Estimates, from a fitted model

It is known that ZrSn has an ML-estimated formation enthalpy of -0.70 eV per atom.